These notes report only estimates from a machine-learned model of what the named methods would give, not calculations or measurements. Some random noise has been added.

Next is Ti-terminated Ti5Si3(10-11) coated with Ag(111), with an amount of B equivalent to 0.59 ML at the boundary (remark: this method has passed no lab check, and failed one on pairs that react), where estimated r2SCAN+rVV10 puts the relaxed separation work at 2.2 J m-2.
Estimated DFT-r2SCAN puts the interface segregation energy (referenced to the dopant inside the semiconductor, negative if the best interface site attracts it) for P occupying one Si site at the buried interface of YS (relaxed from COD 1539528)-covered Si(111) (remark: an idealized interface) at about -0.96 eV.
Next is the vacancy-dopant cluster GaIn2V in Ge (germanium), where estimated DFT-HSE06 puts the full dissociation energy (cost of separating the cluster into a vacancy and individual dopants, all neutral) at 2.8 eV.
The estimated DFT-HSE06 number for the association energy for neutral pair from neutral constituents (energy cost of separating the pair) of a bromine–titanium defect pair (Br_C–Ti_C) in diamond (carbon) is about 4.28 eV.
The table lists the estimated DFT-HSE06 attachment energy (one extra neutral interstitial joining a neutral cluster, positive if bound) for an interstitial O atom attached to the vacancy-centred C2V cluster in Ge (germanium) as about 2.5 eV.
For a nearest-neighbor P_{Ga}–Al_{i} pair in GaN, estimated DFT-HSE06 gives the E_b for neutral defects (energy cost of separating the pair) as about 0.8 eV.
At the estimated DFT-HSE06 level, the binding energy (positive if they attract) (between neutral defects) for a complex of substitutional Sc and substitutional Mo (Sc_Si–Mo_Si) in Si-I is about 2.52 eV.
Within the estimated DFT-r2SCAN approximation, the interfacial segregation energy (energy at the preferred interface site, taking the semiconductor interior as zero) for Mg substituting for Si placed at the PdGa (relaxed from COD 8103055)-on-Si(111) interface (remark: an idealized interface) takes the value -2.8 eV.
The estimated DFT-r2SCAN result for the relaxed work of separation (impurity left on the energetically preferred surface) of Ni(001) deposited over S at 1/4 monolayer coverage on Y2SiO5(001) (remark: not checked against measurements) is about 0.49 J m-2.
